Properties predicted by machine learning for known or invented materials:

[ML-DFT (r2SCAN)] HoWB4 (space group Pbam, #55): isotropic average of the lattice thermal conductivity tensor at room temperature without isotopic disorder (phonon Boltzmann equation, r2SCAN meta-GGA) = 40 W/m-K
[ML-r2SCAN+rVV10] Sr6AgN (space group C2/m): plasma frequency = 2.21 eV
[ML-r2SCAN+rVV10] LiW2O2Br6 (2L) (remark: this method failed a lab check): work of separation = 0.243 J/m2
[ML-r2SCAN+rVV10] Mg2CdZnSe4 (102) surface (space group I-42m, #121): ionisation energy = 6.22 eV